Estimates, from a fitted model

For each compound: ML-estimated cell parameter a [Å]; ML-estimated bulk modulus [GPa]
TmSi3Pd (#107) = 4.238, 120
PrSiRh (#189) = 6.239, 110
Y2GeZn2O7 (#113) = 7.57, 140
Gd2Mn2O7 (#227) = 9.70, 210
InRh2Br (#139) = 4.152, 67
CuRhTe6 (Pm-3m) = 6.106, 52
Er3Rh20Ge6 (#225) = 7.83, 200
Sr3Ho2P6H6O18 (#148) = 9.28, 50